1L PtTe2/As(01-12) by ML-r2SCAN+rVV10 → unrelaxed work of separation W_sep 0.38 J/m2
1L phosphorene/TiSe2 by ML-r2SCAN+rVV10 → unrelaxed work of separation W_sep 0.29 J/m2
monolayer MoSSe (Se side down) on Ir(111) by ML-r2SCAN+rVV10 → unrelaxed work of separation W_sep 1.17 J/m2
1L WSe2/VSe2 by ML-r2SCAN+rVV10 → unrelaxed work of separation W_sep 0.31 J/m2
1L ZrS3/Ti(10-10) by ML-r2SCAN+rVV10 → unrelaxed work of separation W_sep 6.89 J/m2
1L Sb2Te3/PdBi2 by ML-r2SCAN+rVV10 → unrelaxed work of separation W_sep 0.37 J/m2
1L MoS2/WSi2(110) by ML-r2SCAN+rVV10 → unrelaxed work of separation W_sep 0.95 J/m2
1L phosphorene/Fe(110) by ML-r2SCAN+rVV10 → unrelaxed work of separation W_sep 3.87 J/m2
1L SnSe2/Al(111) by ML-r2SCAN+rVV10 → unrelaxed work of separation W_sep 4.88 J/m2
1L GeSe/RuAl(110) by ML-r2SCAN+rVV10 → unrelaxed work of separation W_sep 3.11 J/m2
1L TiS3/VN(100) by ML-r2SCAN+rVV10 → unrelaxed work of separation W_sep 0.79 J/m2
1L PdS2/Zr(10-10) by ML-r2SCAN+rVV10 → unrelaxed work of separation W_sep 7.22 J/m2
1L PtTe2/NiAl(110) by ML-r2SCAN+rVV10 → unrelaxed work of separation W_sep 1.08 J/m2
1L BiOCl/Al(111) by ML-r2SCAN+rVV10 → unrelaxed work of separation W_sep 0.26 J/m2
1L MoS2/NiSi2(110) by ML-r2SCAN+rVV10 → unrelaxed work of separation W_sep 0.37 J/m2
1L Bi2Te3/Bi(0001) by ML-r2SCAN+rVV10 → unrelaxed work of separation W_sep 0.34 J/m2